ML estimates:

compound	space group	system	functional	remark	result
Al2MgTe4	I-42m	-	ML-r²SCAN+rVV10	-	glass limit of κ_lat 0.419 W m-1 K-1
O6PtTi2	P-31m	-	ML-r²SCAN+U+rVV10	-	shear wave velocity 4.06 km s⁻¹
Co3InLa2Ru7V5	Amm2	-	ML-r²SCAN	-	width of the photon-energy range with hyperbolic dispersion 0.000 eV
Pca2_1 PtGeSe(100) on top of Im-3 IrP3(110)	-	-	ML-r²SCAN+rVV10 with HSE06 band edges	-	conduction band offset ΔEc (positive if lower in the substrate) -0.75 eV
C9H14CuF3O3S	P-1	-	ML-r²SCAN+rVV10	-	electron DOS effective mass 7.4 m_e
CaC2O4	Pmna	F on O's site, in the growth that favours it most	ML-r²SCAN with HSE06 band edges	further charges may be stable	formation energy at the VBM for charge state -1 6.95 eV
CuIrPdTi	Pmmm	-	ML-r²SCAN	-	lowest Drude plasma frequency 2.79 eV
C2H10Ce2F10N2	C2/c	-	ML-r²SCAN+rVV10 shifted to the HSE06 gap	-	photon energy at which the direct absorption coefficient reaches 1 μm⁻¹ 4.20 eV